Compound	Symmetry	System	Functional	Remark	Formation energy with Fermi level at valence band top (charge +1) [eV]
SrLiGdTe3	P1, No. 1	P-on-Te substitution, in the growth that favours it most	ML-r2SCAN+rVV10 with HSE06 band edges	further charges may be stable	1.36
K2GeSe3	P-1	Bi on Ge's site, in the growth that favours it most	ML-r2SCAN+rVV10 with HSE06 band edges	further charges may be stable	-0.11
BaIn2Se4	P21/c, No. 14	H interstitial defect, in the growth that favours it most	ML-r2SCAN with HSE06 band edges	further charges may be stable	0.14
A-type Dy2O3	-	Ca-on-Dy substitution, in the growth that favours it most	ML-r2SCAN with HSE06 band edges	further charges may be stable	1.32